# Learned estimates of DFT results (not simulated directly)

We ran ML-r2SCAN+rVV10 on the C49-type TiSi2(111)/Sb(0001) interface (remark: this method failed a lab check) and found that its interfacial cleavage energy is 0.66 J/m².